Predictions of a model fitted to DFT for materials that may not exist (not simulated directly).

When Ba2IF11 (Pnma) (at 300 K) is calculated with ML-r2SCAN meta-GGA, the lattice thermal conductivity κ_pure of isotopically pure material is 0.66 W/mK.
We ran ML-r2SCAN+rVV10 on ordered SnTe0.75S0.25 (Pm, no. 6) (temperature: 300) and found that its directionally averaged lattice thermal conductivity κl at 300 K for a monoisotopic composition (Peierls–Boltzmann equation, r2SCAN) is 1.14 W/mK.
When SrSbF7 (P-1, no. 2) (at a temperature of 300 K) is calculated with ML-r2SCAN meta-GGA, the lattice thermal conductivity κ_pure of isotopically pure material is 0.86 W/mK.
We ran ML-r2SCAN meta-GGA on GdSc15O24 (Pm, no. 6) (at a temperature of 300 K) and found that its lattice thermal conductivity κ_pure of isotopically pure material is 6.4 W/mK.